formula	symmetry	case	method	remark	result
hexagonal Cs8Zr14Ti2P3N21	P-6m2	absolute temperature 300 K	ML-r2SCAN	-	κ_lat without phonon-isotope scattering 5.8 W m⁻¹ K⁻¹
tetragonal CdSiN2	I-42d	-	ML-r2SCAN	-	electron band mass 0.30 m_e
CaVAl	Pnma	-	ML-PBEsol	-	estimated bandgap energy 0.00 eV
a-Ho0.8Sc0.2O1.5/InSb stack	-	-	ML-r²SCAN with hybrid band edges	a learned potential made the glass; this method failed a lab check; 4f levels left out	ΔE_c (insulator relative to the semiconductor) 3.04 eV
hexagonal zinc metal	P6_3/mmc	Sn in dilute solid solution	ML-r2SCAN	-	solution enthalpy referenced to the pure solute element 0.80 eV
rhombohedral Ba3FeO4 (barium iron oxide)	R-3c	-	ML-HSE06	-	high-frequency relative permittivity 4.02
Al(001)/BeO(10−10) interface	-	-	ML-r²SCAN+rVV10	this method failed a lab check	interfacial cleavage energy 0.40 J/m^2
monoclinic La2V4Ge2Mo2O23	C2/m	La–Ge antisite pair, charge: 0	ML-r2SCAN	-	E_f (close antisite pair) 3.45 eV
rhombohedral Cs3VO4·3H2O	R3	-	ML-HSE06	-	high-frequency relative permittivity 2.56
Ag(111) on La2SiO5(100) (X1 oxyorthosilicate structure)	-	-	ML-r²SCAN+rVV10 with HSE06 band edges	-	Schottky barrier to the conduction band 3.06 eV
Sr5Sb3Br	P63/mcm	-	ML-r²SCAN+rVV10	-	effective mass (holes) 0.274 m_e
InP(110)/NaBr(100) stack	-	-	ML-r²SCAN+rVV10	this method failed a lab check	work of separation (WoS) 0.27 J/m^2
hexagonal Zr3FeAl3Ge2 (zirconium iron aluminum germanide)	P-62m	Ge vacancy hopping, path: the easiest	ML-r²SCAN on a learned potential's paths	-	migration energy ΔE_m 1.45 eV
GaN(0001) with a LaPt2 overlayer	-	-	ML-r²SCAN with HSE06 band edges	this method failed a lab check	Schottky barrier to the conduction band 1.08 eV
glassy Ta19Al16Sb65	-	-	ML-r²SCAN+rVV10	a learned potential made the glass	mass density 7.26 g/cm^3
melt-quenched amorphous Fe65Nb6B29	-	-	ML-r2SCAN	a learned potential made the glass	energy of formation ΔE_f -0.03 eV atom⁻¹
monolayer BiOI on 1T-TaSe2	-	-	ML-r²SCAN+rVV10 with HSE06 band edges	this method failed a lab check	Schottky barrier to the conduction band 0.20 eV
La2Dy6Zr6Cu6O33	Fd-3m	at 300 K	ML-r²SCAN+U	-	κ_lat without phonon-isotope scattering 2.45 W m⁻¹ K⁻¹
Zr5Ga3	P63/mcm	-	ML-r2SCAN	-	orientation-averaged linear expansion coefficient α(300 K) 8.3 ×10⁻⁶ K⁻¹
Ca2Cu3Zn	Fmmm	-	ML-r2SCAN	-	estimated bandgap energy 0.00 eV
tetragonal Sr6In2O9 (strontium indium oxide)	I4/m	-	ML-r2SCAN	-	E_f -2.61 eV atom⁻¹
SrHBr homobilayer	-	-	ML-r²SCAN+rVV10	this method failed a lab check	reversible work of separation per unit interface area 0.320 J/m^2
tetragonal CaAs2 (calcium arsenide)	I4/mmm	-	ML-r2SCAN	without LO-TO splitting	maximum zone-center phonon frequency (no LO-TO splitting) 247 1/cm
junction between Al0.75Ga0.25As0.4375P0.5625 and GaP, coherently strained to (001)-oriented AlSb	-	-	ML-HSE06+SOC	this method failed a lab check	conduction band offset of the second layer with respect to the first layer -0.22 eV